Formula, Method, ρ_mass [g/cc]
a-SiO2-TiO2-Y2O3 (molar ratio 96:3:1), an ML model of a learned potential, 2.2
"a-Sc2O3-Al2O3-La2O3 (25 mol% Al2O3 and 19 mol% La2O3, balance Sc2O3)", an ML model of a learned potential, 4.3
amorphous As86Al14 oxynitride with 30% N, an ML model of a learned potential, 3.9
amorphous Ga21Se79, an ML model of a learned potential, 4.4
amorphous Al59Y22La19 oxynitride with 27% N, an ML model of a learned potential, 4.3
amorphous Si93Mn7 oxynitride with 35% N, an ML model of a learned potential, 2.7
amorphous Si93Sc7 oxynitride with 15% N, an ML model of a learned potential, 2.4
amorphous Si59Mg36Ti5 oxide, an ML model of a learned potential, 2.5